Machine-learning estimates, not calculations

[ML-estimated HSE06] bixbyite In2O3 [Ia-3], complex of a beryllium substitutional on indium and an aluminum substitutional on indium: E_b (energy cost of separating the pair) for (Al(In)-Be(In))′ formed from Al(In)^{×} + Be(In)′ = -0.04 eV
[ML-HSE06] beta-Si3N4 [P6_3/m], complex of a zirconium substitutional on silicon and a titanium substitutional on silicon: E_b (energy cost of separating the pair) for (Ti(Si)-Zr(Si))′′′ formed from Ti(Si)′ + Zr(Si)′′ = -0.39 eV
[ML-estimated HSE06] zinc-blende BAs, complex of a fluorine substitutional on arsenic and a fluorine substitutional on arsenic: E_b (energy cost of separating the pair) for (F(As)-F(As))^{×} formed from F(As)^{×} + F(As)^{×} = 1.67 eV
[surrogate HSE06] ordered Hf0.5Zr0.5O2 [Pc], complex of a zinc substitutional on hafnium and a tantalum substitutional on zirconium, alloy in an ordered configuration (remark: shallow levels aren't counted): transition level ε(3+/2+) measured down from the CBM = 5.3 eV
[ML-HSE06] HfO2 [Pca21], Te on O's site next to interstitial Ni: E_b (energy cost of separating the pair) for (Te(O)-Ni(i))′′′′ formed from Te(O)′′ + Ni(i)′′ = 0.6 eV
[estimated HSE06] ZB GaAs, complex of a niobium substitutional on gallium and a hafnium substitutional on gallium: E_b (energy cost of separating the pair) for Fermi level at the valence band maximum = -0.52 eV
[ML-r2SCAN] 4H-SiC, vanadium diffusing interstitially, q = +2: migration barrier = 3.07 eV
[ML-HSE06] Ga1 In1 O4 Zn1 [P2/m], complex of a zinc-on-gallium antisite defect and a germanium substitutional on zinc, alloy in an ordered configuration: E_b (energy cost of separating the pair) for (Ge(Zn)-Zn(Ga))^{•} formed from Ge(Zn)^{••} + Zn(Ga)′ = 0.79 eV
[ML-estimated HSE06] sinoite (Si2N2O), complex of vanadium in an interstitial position and a gallium substitutional on silicon (remark: shallow levels aren't counted): transition level ε(2+/+) measured down from the CBM = 5.38 eV
[ML-predicted HSE06] diamond cubic Si [Fd-3m], Au on Si's site next to interstitial N (remark: shallow levels aren't counted): transition level ε(+/0) measured from the VBM = 0.13 eV
[estimated HSE06] rutile TiO2 [P42/mnm], Hf on Ti's site next to Te on O's site (remark: shallow levels aren't counted): transition level ε(7+/6+) measured from the VBM = 0.21 eV
[estimated HSE06] B4 ZnO, complex of an yttrium substitutional on zinc and an aluminum substitutional on zinc: E_b (energy cost of separating the pair) for (Al(Zn)-Y(Zn))^{••} formed from Al(Zn)^{•} + Y(Zn)^{•} = -0.42 eV
[ML-HSE06] wurtzite GaN, complex of nickel in an interstitial position and hydrogen in an interstitial position (remark: shallow levels aren't counted): transition level ε(+/-) measured down from the CBM = 0.38 eV
[ML-predicted HSE06] CaF2 [Fm-3m], As on Ca's site next to Ti on Ca's site (remark: shallow levels aren't counted): transition level ε(2+/+) measured from the VBM = 5.07 eV
[ML-predicted HSE06] rhombohedral LaAlO3 [R-3c], B on Al's site next to Ga on La's site (remark: shallow levels aren't counted): transition level ε(0/2-) measured down from the CBM = 0.79 eV
[surrogate HSE06] tetragonal ZrO2, antimony diffusing interstitially, q = +1: migration barrier = 1.35 eV
[ML-predicted HSE06] HfSiO4 [I41/amd], Na on Si's site next to Sn on Si's site: E_b (energy cost of separating the pair) for (Na(Si)-Sn(Si))′′′ formed from Na(Si)′′′ + Sn(Si)^{×} = 0.03 eV
[surrogate HSE06] diamond-cubic Ge [Fd-3m], interstitial Be next to interstitial Cr: E_b (energy cost of separating the pair) for Fermi level at the valence band maximum = 0.24 eV
[ML-r2SCAN] Nb [Im-3m], P migration by the vacancy mechanism, bcc, on Nb's site, paired with a vacancy of Nb: migration barrier = 1.1 eV
[estimated HSE06] MgO [Fm-3m], interstitial Be next to interstitial F: E_b (energy cost of separating the pair) for neutral pair from neutral constituents = 5.02 eV
[estimated HSE06] beta-Ga2O3 [C2/m], As on O's site next to F on O's site: E_b (energy cost of separating the pair) for (As(O)-F(O))^{••} formed from As(O)^{•} + F(O)^{•} = -0.09 eV
[ML-HSE06] zinc-blende GaP, platinum diffusing interstitially, q = 0: migration barrier = 0.67 eV
[surrogate HSE06] zinc-blende InP [F-43m], Ge on In's site next to a vacancy of In (remark: shallow levels aren't counted): transition level ε(0/-) measured from the VBM = 0.43 eV
[surrogate HSE06] zinc-blende Si0.5Ge0.5 [F-43m], complex of a palladium substitutional on germanium and a phosphorus substitutional on silicon, alloy in an ordered configuration: E_b (energy cost of separating the pair) for Fermi level at the valence band maximum = 0.31 eV